Estimates, from a fitted model

# ML-estimated band gap [electronvolts]; ML-estimated volume per atom [Å³/atom]; ML-estimated Vickers hardness H_V [GPa]; ML-estimated Young's modulus [GPa]
K₂Hg₂.₇Cd₀.₃Sn₂S₈ is 2.44, 27.1, 1.20, 29.6
Cr4 In1 K1 O8 is 2.49, 11.35, 11.8, 173
Cs2 Ge2 Se6 Zn1 is 2.21, 31.3, 1.71, 26.2
BiSCl₀.₉₈I₀.₀₂ is 1.88, 25.6, 0.85, 36.6
Li2 Te4 Zn3 is 2.42, 26.1, 1.45, 46.9
Cd1 Ge1 N2 (I-42d, No. 122) is 2.20, 13.02, 10.7, 194
Ga0.796In0.204As0.76Sb0.24 is 0.77, 25.0, 4.99, 91
La1 O6 Sr2 Ta1 is 4.58, 14.90, 6.8, 156
Na1 P1 S4 Zn1 is 3.39, 22.6, 2.18, 33.0
Ba4Hf0.05Ti0.95P4 is 1.09, 31.3, 3.34, 56
Cu2 O6 Sr1 W1 is 2.23, 12.30, 6.1, 129
Ge₀.₉Ti₀.₁O₂ is 4.25, 11.85, 10.0, 152
Cs₆Dy₂₁Se₃₂.₃Te₁.₇Cl is 1.76, 30.6, 2.37, 56
In2 Li2 O6 Si1 is 4.64, 11.23, 6.8, 142
In0.75Ga0.25N is 1.29, 14.32, 9.1, 169
Hg2 Na2 Sc4 Se1 Te8 is 0.85, 28.8, 1.46, 42.3